- MoCu3Tl3AlO12 (Pnma, no. 62): ML-DFT (r2SCAN) energetic preference for ferromagnetism over the lowest-lying alternative ordering -19 meV per magnetic atom
- Y3Mg3SiCuAl (P-6, no. 174): ML-DFT (r2SCAN) longitudinal sound velocity 5.68 km s⁻¹